# Predictions of a model fitted to DFT for possibly hypothetical materials

ML-r2SCAN with HSE06 band edges run on BAs(001)–ScRu interface (remark: this method failed a lab check) finished: Φ_Bn = 1.09 eV
ML-r2SCAN with HSE06 band edges run on ZnO(0001̄)–NbRh interface (remark: this method failed a lab check) finished: Φ_Bn = 0.03 eV
ML-r2SCAN with HSE06 band edges run on AlSb(001)–AuSn interface (remark: this method failed a lab check) finished: Φ_Bn = 0.98 eV
ML-r2SCAN with HSE06 band edges run on 4H-SiC(0001̄)–HfSn interface (remark: this method failed a lab check) finished: Φ_Bn = 1.21 eV
ML-r2SCAN with HSE06 band edges run on GaN(0001̄)–Hf₄CuSi₄ interface (remark: this method failed a lab check) finished: Φ_Bn = 0.63 eV
ML-r2SCAN with HSE06 band edges run on AlGaN₂(0001)–VGe₂ interface (remark: this method failed a lab check) finished: Φ_Bn = 1.90 eV
ML-r2SCAN with HSE06 band edges run on Si(001)–MoP interface, with Ga segregation (remark: this method failed a lab check) finished: Φ_Bn = 0.55 eV
ML-r2SCAN with HSE06 band edges run on 4H-SiC(0001̄)–Ca₃Au interface (remark: this method failed a lab check) finished: Φ_Bn = 2.38 eV
ML-r2SCAN with HSE06 band edges run on TaSn2 on 3C-SiC(001) (remark: this method failed a lab check) finished: Φ_Bn = 0.45 eV
ML-r2SCAN with HSE06 band edges run on YPt2 on H-terminated diamond(110) (remark: this method failed a lab check) finished: Φ_Bn = 4.39 eV
ML-r2SCAN with HSE06 band edges run on AlGaN₂(0001)–TaRu interface (remark: this method failed a lab check) finished: Φ_Bn = 1.52 eV
ML-r2SCAN with HSE06 band edges run on Ta3B4 on α-Ga2O3(11-20) (remark: this method failed a lab check) finished: Φ_Bn = 0.44 eV
ML-r2SCAN with HSE06 band edges run on Cd₂SeTe(001)–La₃S₄ interface (remark: this method failed a lab check) finished: Φ_Bn = -0.29 eV
ML-r2SCAN with HSE06 band edges run on AlAs(110)–Ti₅Ge₃ interface (remark: this method failed a lab check) finished: Φ_Bn = 0.68 eV
ML-r2SCAN with HSE06 band edges run on AlAs(110)–GdB₂ interface (remark: this method failed a lab check; 4f levels left out) finished: Φ_Bn = 0.78 eV
ML-r2SCAN with HSE06 band edges run on AlN(101̄0)–CoIn₂ interface (remark: this method failed a lab check) finished: Φ_Bn = 2.85 eV